# Predictions of a model fitted to DFT for materials that may not exist (not first-principles results)

Crystal & Symmetry & System & Functional & Remark & Result \\
\hline
BiNiS5Sn2 & Cmc21 & - & ML-HSE06 hybrid DFT & - & estimated band gap 0.00 eV \\
CeRb2S4Y & P2/m & - & ML-r²SCAN+rVV10 & without LO-TO splitting & highest phonon wavenumber at q = 0 (without LO–TO splitting) 279 cm⁻¹ \\
(001) CrGeNaSe3 surface & P21/m & - & ML-r²SCAN+rVV10 & - & VBM depth below vacuum 4.13 eV \\
Ag4Ba2InSn3 & P-4m2 & - & ML-r2SCAN meta-GGA & - & plasma energy 4.50 eV \\
non-crystalline hafnium lithium silicon oxynitride (Li/(Hf+Li+Si) = 0.24, Si/(Hf+Li+Si) = 0.05, N/(N+O) = 0.63) & - & - & ML-r2SCAN meta-GGA & a learned potential made the glass & static relative permittivity 21.9 \\
GaPSb (62.5% Sb)/GaAs heterojunction on InP(110) & - & - & ML-HSE06 + spin-orbit coupling & this method failed a lab check & valence band offset (GaP0.375Sb0.625 relative to GaAs) 0.27 eV \\
BiMoNaO6Zn & I4/mmm & - & ML-r2SCAN meta-GGA & - & ΔE_f -1.77 eV per atom \\
Pt3Te4Ti & P-43m & - & ML-PBEsol + spin-orbit coupling & - & bulk resistivity at room temperature 95 μΩ cm \\
(010) GePd6Pt surface & Cmmm & - & an ML model of the study of adsorption in HSE06 (starting from r²SCAN's structures) & - & E_ads(H) from HSE06 -0.59 eV \\
(001) LuO2 surface & C2/m & from the bulk band edges & ML-HSE06 hybrid DFT & - & VBM depth below vacuum 6.71 eV \\
amorphous Cu39Ta24Y24Mg13 oxide & - & - & ML-r²SCAN+rVV10 & a learned potential made the glass & tensile modulus 100 GPa \\
Cu2Pd6Si & Fm-3m & - & ML-r2SCAN meta-GGA & - & ΔE_f -0.32 eV per atom \\
WB2S4 & P-6m2 & (21-30) surface & ML-r²SCAN+rVV10 & - & VBM depth below vacuum 5.48 eV \\
Pt3Sn(111)/NaTaO3(120) (orthorhombic perovskite structure) & - & - & ML-r²SCAN+rVV10 with HSE06 band edges & - & n-type Schottky barrier 0.64 eV \\
Cs3IO5 & Cmcm & N on O's site & ML-HSE06 hybrid DFT & further charges may be stable & acceptor ionization energy (0/-) 2.81 eV \\
Nb3S4(10-10) contact on SrGa4O7(110) & - & - & ML-r²SCAN+rVV10 with HSE06 band edges & this method failed a lab check & n-type Schottky barrier 0.58 eV \\
amorphous In61Zn22As17 oxide & - & - & ML-r²SCAN+rVV10 & a learned potential made the glass & energy of formation from the elements -1.74 eV per atom \\
non-crystalline Zr0.4Ga0.28Si0.21Ti0.11O1.86 & - & - & ML-r2SCAN meta-GGA & a learned potential made the glass & static relative permittivity 14.5 \\
(001) NO4ScZr2 surface & Cmcm & from the bulk band edges & ML-r2SCAN meta-GGA & - & VBM depth below vacuum 5.32 eV \\
non-crystalline Zr0.43Ta0.28Ti0.15Si0.14O2.14 & - & - & ML-r²SCAN+rVV10 & a learned potential made the glass & energy of formation from the elements -3.30 eV per atom \\
Ca6Mg5Zn15Ag2Sb9 & Pm & (101) surface & ML-r2SCAN meta-GGA & - & WF 3.73 eV \\
BaGdO6RbW & F-43m & - & ML-HSE06, on the structure from r²SCAN & - & optical dielectric constant ε_∞ calculated with HSE06 4.16 \\
Ni(001) on NaTaO3(120) (orthorhombic perovskite structure) & - & - & ML-r²SCAN+rVV10 with HSE06 band edges & - & n-type Schottky barrier 0.36 eV \\
La2O2Te(103) with a CsCl(110) overlayer & - & - & ML-r²SCAN+rVV10 & this method failed a lab check & W_sep 0.44 J m⁻² \\
AgBiCl2S & Cmcm & lead at the bismuth position (PbBi) & ML-r²SCAN with HSE06 band edges & further charges may be stable & acceptor ionization energy (0/-) 0.15 eV \\
Ag2Ti4O9 & C2/m & - & ML-r2SCAN meta-GGA & - & G-modulus 30.8 GPa \\
non-crystalline As0.24Sb0.23Se0.53 & - & - & ML-HSE06 hybrid DFT & a learned potential made the glass & estimated electronic band gap ignoring tail states 1.90 eV \\
BaCuS3Tm & Cmcm & - & ML-r2SCAN meta-GGA & - & r2SCAN electronic dielectric constant 6.03 \\
β-Al0.5In0.5GaO3/β-Al1.25In0.5Ga0.25O3 heterojunction on β-Al0.75In0.25GaO3(001) & - & - & an ML model of a dielectric-dependent hybrid + spin-orbit coupling & this method failed a lab check & conduction band offset (β-Al1.25In0.5Ga0.25O3 relative to β-Al0.5In0.5GaO3) 0.47 eV \\
Zr2Rh/Cd2SeTe(110) interface & - & - & ML-r²SCAN with HSE06 band edges & this method failed a lab check & n-type Schottky barrier -0.37 eV \\
AgSbO3/K0.5Ag0.5SbO3 heterojunction on Sr0.5Pb0.5SnO3(001) & - & - & an ML model of a dielectric-dependent hybrid + spin-orbit coupling & this method failed a lab check & conduction band offset (K0.5Ag0.5SbO3 relative to AgSbO3) -0.06 eV \\
NaCl(100)/hexagonal GaN(11-20) heterointerface & - & - & ML-r²SCAN+rVV10 with HSE06 band edges & - & valence band offset (NaCl relative to GaN) -2.58 eV \\